trigonal Br2 Ge1 Sc2 (No. 164); ML-r²SCAN; ρ 4.08 g/cm³
tetragonal As2 Ge1 La4 S2 V1 (No. 111); ML-r²SCAN; minimum Drude plasma frequency over polarization directions 1.08 eV
cubic Cu1 Ga6 Ni1 Pd4 (No. 221); ML-r²SCAN; characteristic Debye temperature Θ 225 K
rhombohedral C2 Fe1 V1 (No. 166); ML-r²SCAN; maximum plasma frequency 3.31 eV
rhombohedral Co3 Si4 Tc1 (No. 146); ML-r²SCAN; highest magnetic moment on any atom 0.55 Bohr magnetons
monoclinic Ba3 Ge4 In2 (No. 12); ML-r²SCAN; reflectivity (550 nm) 47.6 %
orthorhombic Ge7 La3 Pt3 (No. 38); ML-r²SCAN; characteristic Debye temperature Θ 277 K
tetragonal In1 La1 N2 (No. 122); ML-PBEsol; predicted minimum vertical gap between the valence and conduction bands 1.20 eV
Na4(SO4)Te (P213); ML-r²SCAN; predicted smallest same-k valence-to-conduction gap with SOC 3.22 eV
orthorhombic In1 Ir2 La2 (No. 71); ML-r²SCAN; real part of the dielectric function at 633 nm 2.9
tetragonal Hf1 In6 N12 Ti2 Zn3 (No. 121); ML-r²SCAN; max. thickness-mode k² 0.67 %
monoclinic Co2 Hf1 Ni4 (No. 12); ML-r²SCAN; ρλ along the worst axis 15.8 ×10⁻¹⁶ Ω m²
Ba8GdMgMn4Ga2 (P-3m1); ML-r²SCAN; bulk modulus under hydrostatic loading 19 GPa
tetragonal Br2 I2 Rb2 Sr1 (No. 139); ML-r2SCAN+rVV10; electron effective mass along c 0.37 m0
triclinic Bi2 I3 Mg6 Na6 O24 Os1 (No. 1); ML-r²SCAN; ρ 5.29 g/cm³
rhombohedral K4 Mg1 P2 (No. 166); ML-HSE06; electronic polarizability 28.9 Å³ per formula unit